Properties predicted by machine learning for materials that may not exist

an ML model of a learned potential run on amorphous Si73Ta27 oxide finished: mass density (ρ) = 3.50 g/cm^3
ML-r2SCAN run on Mg6CSb5 (space group C2/m), (131) face finished: vacuum work function = 4.35 eV
ML-r2SCAN+rVV10 run on trigonal SrMg2Sb2 (10-11) on trigonal SrZn2P2 (0001) (remark: this method failed a lab check) finished: work of interfacial separation = 0.78 J m-2
ML-r2SCAN run on crystalline Cr3Re deposited on amorphous alumina, interfacial oxygen 2 nm⁻² (remark: a learned potential made the glass; this method failed a lab check) finished: effective metal work function = 4.40 eV
ML-r2SCAN run on Rb2Sr6Te5Pt4 (space group P3121) (remark: without LO-TO splitting) finished: highest Γ-point phonon frequency = 166 1/cm
ML-r2SCAN run on HfTi3Ca4 (space group Pm-3m) finished: intrinsic resistivity at 300 K = 83 micro-ohm cm
ML-r2SCAN run on Ca0.65Si0.19Nb0.16O1.43 glass (remark: a learned potential made the glass) finished: static dielectric constant = 13.0
an ML model of the study of adsorption in HSE06+D4 (starting from r2SCAN's structures) run on Sr3Si2O7 (space group Cmc21), (310) face finished: energy change on fluorine adsorption using the HSE06 hybrid functional with Grimme's D4 dispersion = 0.28 eV